Sc$_{4}$CO$_{3}$ in R$\bar{3}$m, no. 166
functional: ML-DFT-r2SCAN
wavelength of the dip in reflectivity: 468 nm

Ti-Pd-Ni compound TiPd$_{2}$Ni$_{9}$ in I4$_{1}$/amd, no. 141
functional: ML-DFT-r2SCAN
ε$_{2}$^inter(2 eV): 26.1